Rough figures, taken from calculations and perturbed at random

With approximate HSE06, we obtain for Ti on Hf's site next to Zr on Hf's site in HfO2 in Pca21 a (0/−1) thermodynamic transition level below the conduction band edge of 1.84 eV.